Estimates, from a fitted model

Columns: ML-estimated Vickers hardness H_V [gigapascals]; ML-estimated tensile modulus [GPa]; ML-estimated melting point [K]; ML-estimated ΔH_f [eV/atom]
YGe6Ru2Au6, 3.78 96 1130 -0.23
Cr17Si31, 11.2 362 1729 -0.28
intermetallic GdMn$_4$Al$_8$, 7.0 179 1562 -0.34
Tb$_2$GeC, 4.68 140 1948 -0.76
zinc mercury tungsten selenide Zn$_4$Hg$_2$WSe$_8$, 1.74 48.7 1097 -0.55
Tm2Ga6Fe, 3.89 134 1316 -0.49
Cu$_2$Zn$_{0.84}$Mg$_{0.16}$SnS$_4$, 3.11 75 1258 -0.62
Cr2P2Pd, 7.1 186 1482 -0.53
intermetallic Li$_{0.94}$Ni$_{0.06}$ (space group Im-3m), 0.229 11.6 465 0.01
lithium aluminum nitride Li$_{0.33}$Al$_{0.67}$N, 12.1 256 1748 -1.19
intermetallic LuMn$_2$, 6.0 134 1585 -0.15
SnBSb, 6.5 118 946 0.16
titanium niobium carbide Ti$_{0.07}$Nb$_{0.93}$C (space group Fm-3m), 27.5 481 3479 -0.73
erbium chromium carbide ErCr$_2$C (space group P6$_3$/mmc), 7.3 187 1826 -0.28
B$_{0.97}$Ga$_{0.03}$AsO$_4$, 7.2 105 1104 -1.92
KSiBO$_4$, 7.1 124 1434 -2.87
scandium nickel germanide Sc$_6$Ni$_7$Ge$_{16}$, 4.71 152 1304 -0.60
HfZrTiWO, 8.6 232 2101 -1.24
Te$_3$P$_2$, 1.80 43.6 642 0.04
Rb$_4$SiSe$_4$, 0.80 18.0 963 -1.28
intermetallic TiNb$_2$ (space group Fd-3m), 3.11 80 1975 -0.03
intermetallic Ga$_{0.2}$Rh$_{0.8}$ (space group Fm-3m), 3.10 262 1683 -0.27
nickel carbide Ni$_2$C, 7.2 189 1393 0.07
Tm0.9Sm0.1N, 15.8 300 2806 -1.99